In$_{2}$Cu$_{2}$GeAsP$_{9}$Se$_{4}$ (#2)
functional: ML-r2SCAN+rVV10
formation energy: -0.22 eV/atom

Ta$_{6}$MnNb$_{6}$Al$_{2}$Zn (#187)
functional: ML-r2SCAN meta-GGA
estimated bandgap: 0.00 eV

hexagonal MgTe(10$\bar{1}$0) grown on cubic AlAs(110)
functional: ML-r2SCAN+rVV10 with HSE06 band edges
valence band discontinuity ΔE$_{v}$ (positive if higher in MgTe): -0.33 eV

InAs/In$_{0.5}$Al$_{0.5}$As heterojunction, strained to AlSb (110)
functional: ML-HSE06 + SOC
remark: this method failed a lab check
valence band discontinuity ΔE$_{v}$ (positive if higher in InAs): 0.10 eV

Hg$_{0.6875}$Cd$_{0.3125}$Te/Cd$_{0.6875}$Mg$_{0.3125}$S$_{0.25}$Te$_{0.75}$ heterojunction, strained to CdTe (001)
functional: ML-HSE06 + SOC
remark: this method failed a lab check
valence band discontinuity ΔE$_{v}$ (positive if higher in Hg$_{0.6875}$Cd$_{0.3125}$Te): 0.53 eV

Sr$_{4}$Y$_{12}$Mg$_{2}$ZnPd$_{3}$ (#12)
functional: ML-r2SCAN meta-GGA
bulk modulus B$_{0}$: 36.0 GPa

Mg$_{8}$TiSn$_{7}$N$_{16}$ (#166)
functional: ML-HSE06 hybrid DFT
estimated bandgap: 3.03 eV

Ag$_{15}$Ba$_{2}$Al$_{15}$O$_{32}$ (#8)
functional: ML-r2SCAN meta-GGA
formation energy: -2.19 eV/atom

cubic RuAl(100) contact to M'-type GdTaO$_{4}$(010)
functional: ML-r2SCAN+rVV10 with HSE06 band edges
remark: this method failed a lab check; 4f levels left out
barrier height Φ$_{Bn}$: 1.37 eV

Na$_{3}$Np$_{2}$Mn$_{3}$CoS$_{10}$ (#1)
functional: ML-r2SCAN meta-GGA
shear modulus μ: 21.3 GPa

Tl$_{2}$Ti$_{3}$Cl$_{8}$ (#12)
functional: ML-r2SCAN+U
conduction-band effective mass: 6.1 m_0

Cd$_{4}$In$_{4}$B$_{4}$Se$_{9}$S$_{3}$ (#1)
functional: ML-r2SCAN meta-GGA
r2SCAN electronic dielectric constant: 7.64

film of orthorhombic GeSe(001) on cubic CaS(100), fit 2
functional: ML-r2SCAN+rVV10
remark: this method failed a lab check
W$_{sep}$: 0.39 J m⁻²

Sb impurity in Mo at T = 850 K
functional: ML-r2SCAN meta-GGA
ΔG$_{seg}$ (bulk → GB): -1.09 eV

film of lorándite TlAsS$_{2}$(001) on cubic CdS(110)
functional: ML-r2SCAN+rVV10
remark: this method failed a lab check
W$_{sep}$: 0.39 J m⁻²

Zn$_{2}$FeHg$_{2}$Te$_{5}$ (#8), for T = 300 K
functional: ML-r2SCAN+rVV10
lattice contribution to thermal conductivity in the isotopically pure limit: 1.13 W m⁻¹ K⁻¹